Task: estimate the ML-DFT (r2SCAN) result for TiSb on diamond(110).
Answer: interfacial energy 3.20 J/m2